Machine-learning estimates, not calculations

| Crystal | Space group | Case | Functional | Result |
|---|---|---|---|---|
| 4H-SiC | P63mc | interstitial Cl next to interstitial H | estimated HSE06 | binding energy (positive if they attract) (Cl_i(+1) + H_i(+1) → Cl_i–H_i(+2)) 0.27 eV |
| InGaZnO4 | #10 | gallium-site potassium adjacent to indium-site phosphorus, ordered alloy phase | surrogate HSE06 | binding energy (positive if they attract) (K_Ga(-1) + P_In(+2) → K_Ga–P_In(+1)) 1.41 eV |
| wurtzite GaN | P63mc | Cd on Ga's site next to Y on Ga's site | estimated HSE06 | binding energy (positive if they attract) (Fermi level at mid-gap) 0.01 eV |
| c-Si | - | magnesium on a lattice site adjacent to a copper interstitial | ML-estimated HSE06 | binding energy (positive if they attract) (Mg_Si(-1) + Cu_i(+1) → Mg_Si–Cu_i(0)) 1.1 eV |
| alpha-Al2O3 | R-3c | C on O's site next to In on Al's site | estimated HSE06 | binding energy (positive if they attract) (C_O(+2) + In_Al(0) → C_O–In_Al(+2)) 0.6 eV |
| zinc-blende GaAs | F-43m | Mo on Ga's site next to interstitial Fe | ML-HSE06 | binding energy (positive if they attract) (Mo_Ga(+1) + Fe_i(+1) → Mo_Ga–Fe_i(+2)) -0.09 eV |
| beta-Ga2O3 | - | gallium-site iron adjacent to gallium-site titanium | estimated HSE06 | binding energy (positive if they attract) (Fe_Ga(0) + Ti_Ga(0) → Fe_Ga–Ti_Ga(0)) 0.29 eV |
| m-ZrO2 | - | zirconium vacancy adjacent to a lithium interstitial | ML-estimated HSE06 | binding energy (positive if they attract) (between neutral defects) 5.22 eV |